Calculated results with some random noise added

ordered Hf₀.₅Zr₀.₅O₂ in Pc, aluminum substitutional on hafnium paired with the oxygen vacancy, ordered alloy by approximate HSE06 → binding energy of the complex (Fermi energy at the conduction band edge, isolated defects minus complex) 0.24 eV
wurtzite gallium nitride, carbon substitutional on gallium paired with a native nitrogen interstitial by approximate HSE06 → trap level Et − Ev (2+/3+) 0.75 eV
silicon-I, platinum on a lattice site paired with antimony on a lattice site by approximate HSE06 → binding energy of the complex (Pt_Si⁻ + Sb_Si⁺ + e⁻ -> (Pt_Si–Sb_Si)⁻, isolated defects minus complex) 0.6 eV
zinc blende indium phosphide in F-43m, tin interstitial migration, q = 0 by approximate r2SCAN → 3D migration energy barrier Em 0.5 eV
alpha-Al2O3 in R-3c, Ca on Al's site next to Hf on Al's site by approximate HSE06 → trap level Et − Ev (+/2+) -0.05 eV
zircon-type hafnium silicate in I4₁/amd, indium interstitial migration, q = +3 by approximate r2SCAN → migration barrier height along [0 0 1] 0.27 eV
bixbyite indium(III) oxide in Ia-3, hydrogen interstitial migration, q = +1 by approximate r2SCAN → 3D migration energy barrier Em 1.04 eV
quartz (silica) in P3₂21, boron substitutional on silicon paired with a magnesium substitutional on silicon by approximate HSE06 → trap level Et − Ev (2-/-) 3.12 eV
hafnia in Pca2₁, lanthanum substitutional on hafnium paired with a tantalum substitutional on hafnium by approximate HSE06 (remark: some electrons of La_Hf–Ta_Hf(-4) may be the host's own; La_Hf–Ta_Hf(-4) may not be converged) → trap depth Ec − Et (4-/3-) 0.7 eV
rhombohedral LAO in R-3c, copper interstitial migration, q = +2, unpaired electrons: 1 by approximate r2SCAN → 3D migration energy barrier Em 2.29 eV
MgO in Fm-3m, Cr migration by the interstitial mechanism, rock-salt, charge +1, unpaired electrons: 5 by approximate r2SCAN → 3D migration energy barrier Em 0.09 eV
IGZO in P2/m, gallium-on-zinc antisite defect paired with a tungsten substitutional on indium, ordered alloy by approximate HSE06 (remark: Ga_Zn–W_In(+4) may not be converged) → trap depth Ec − Et (3+/4+) 1.16 eV
bulk 2H-tungsten diselenide in P6₃/mmc, silicon interstitial migration, q = 0 by approximate r2SCAN → migration energy in the (0 0 1) plane 1.23 eV
anatase titanium dioxide, magnesium substitutional on titanium paired with a nitrogen substitutional on oxygen by approximate HSE06 → trap depth Ec − Et (3-/0) 1.26 eV
m-zirconium dioxide, aluminum substitutional on zirconium paired with interstitial hydrogen by approximate HSE06 → binding energy of the complex (Al_Zr⁰ + Hᵢ⁺ -> (Al_Zr–Hᵢ)⁺, isolated defects minus complex) 0.88 eV
diamond-cubic germanium in Fd-3m, vanadium interstitial migration, q = +2, unpaired electrons: 3 by approximate r2SCAN → 3D migration energy barrier Em 1.06 eV
h-BN in P63/mmc, O on N's site next to O on N's site by approximate HSE06 → binding energy of the complex (O_N⁻ + O_N⁰ -> (O_N–O_N)⁻, isolated defects minus complex) 3.01 eV
α-quartz germania, germanium vacancy paired with interstitial hydrogen by approximate HSE06 (remark: v_Ge–H_i can rearrange into a lower defect; v_Ge can rearrange into a lower defect) → binding energy of the complex (neutral defects, isolated defects minus complex) 4.58 eV
4H-silicon carbide, gallium substitutional on silicon paired with a magnesium substitutional on silicon by approximate HSE06 → binding energy of the complex (neutral defects, isolated defects minus complex) 0.55 eV
zinc-blende SiGe in F-43m, B on Ge's site next to Ga on Si's site, an ordered alloy by approximate HSE06 → binding energy of the complex (B_Ge⁻ + Ga_Si⁻ -> (B_Ge–Ga_Si)²⁻, isolated defects minus complex) -0.1 eV
C in Fd-3m, B on C's site next to Ge on C's site by approximate HSE06 → binding energy of the complex (B_C⁻ + Ge_C⁰ -> (B_C–Ge_C)⁻, isolated defects minus complex) -0.92 eV
zinc blende cadmium telluride, cadmium vacancy paired with interstitial hydrogen by approximate HSE06 → binding energy of the complex (Fermi energy at the conduction band edge, isolated defects minus complex) 0.69 eV
sinoite (disilicon dinitride oxide), nitrogen-on-oxygen antisite defect paired with the oxygen vacancy by approximate HSE06 → trap level Et − Ev (2-/-) 5.92 eV
ZB gallium arsenide, zinc substitutional on gallium paired with interstitial hydrogen by approximate HSE06 → binding energy of the complex (Zn_Ga⁻ + Hᵢ⁺ -> (Zn_Ga–Hᵢ)⁰, isolated defects minus complex) 0.5 eV